Estimated by a model fitted to DFT

We ran ML-estimated hybrid DFT (HSE06) on a pair made of a Sc substitutional on C and an Ag substitutional on Si (Sc_C–Ag_Si) in 4H-SiC and found that its E_bind for Ag_Si (q = -1) + Sc_C (q = 0) -> (Ag_Si–Sc_C) (q = -1) (> 0 is attractive) is 2.57 eV.